Neural-network predictions for possibly hypothetical materials.

ML-DFT (r2SCAN) run on Sn4RuMn (P2/m) finished: C66 = 53 GPa
ML-DFT (r2SCAN) run on CoGaGe (P4/nmm), neutral Co vacancy, Co-rich finished: change in total magnetization = 0.0 μ_B
ML-r²SCAN shifted to the HSE06 gap run on Nb2O5 (C2/c) finished: direct optical absorption coefficient α at λ = 589 nm = 0 per μm
ML-DFT (r2SCAN) run on Cd5Rh2 (Pbam) (remark: probably metallic, and in good metals electrons carry most of the heat) finished: minimum lattice thermal conductivity κ_min = 0.62 W m-1 K-1